According to ML-r²SCAN, NbV2Ag3Se9 in I4/mmm, No. 139 (remark: without LO-TO splitting) has an ω_max(Γ) of 330 1/cm.
According to ML-r2SCAN+U+rVV10, TlCrSnCl6 in P312, No. 149 (remark: without LO-TO splitting) has an ω_max(Γ) of 313 1/cm.
According to ML-r²SCAN, LiIrSn2 in Cmcm, No. 63 (remark: without LO-TO splitting) has an ω_max(Γ) of 310 1/cm.
At the ML-r²SCAN level, Sr3Sc3Cu6Si6Sn2 in Cm, No. 8 (remark: without LO-TO splitting) shows an ω_max(Γ) of 353 1/cm.
According to ML-r²SCAN, ScBiTePtO8 in P21/c, No. 14 (remark: without LO-TO splitting) has an ω_max(Γ) of 733 1/cm.
According to ML-r²SCAN, RhMg2 in P21/c, No. 14 (remark: without LO-TO splitting) has an ω_max(Γ) of 330 1/cm.
According to ML-r²SCAN, C14H10O4N2 in P-1, No. 2 (remark: without LO-TO splitting) has an ω_max(Γ) of 3231 1/cm.
At the ML-r²SCAN level, RbBaHgSb in F-43m, No. 216 (remark: without LO-TO splitting) shows an ω_max(Γ) of 106 1/cm.
According to ML-r²SCAN, Fe2P in P4/nmm (remark: without LO-TO splitting) has an ω_max(Γ) of 422 1/cm.
At the ML-PBEsol+U level, Sn11Ge12TeO48 in Cmmm (remark: without LO-TO splitting) shows an ω_max(Γ) of 811 1/cm.
At the ML-r²SCAN level, Rb3PO4 in Pnma (remark: without LO-TO splitting) shows an ω_max(Γ) of 1040 1/cm.
At the ML-r2SCAN+rVV10 level, KYSnTeS2 in P4/n, No. 85 (remark: without LO-TO splitting) shows an ω_max(Γ) of 308 1/cm.